Machine-learning estimates, not calculations

Compound; Space group; Case; Theory; Binding energy (positive if they attract) (In_Ga(0) + Li_i(+1) → In_Ga–Li_i(+1)) [eV]
β-Ga2O3; C2/m; In on Ga's site next to interstitial Li; estimated hybrid DFT (HSE06); 0.03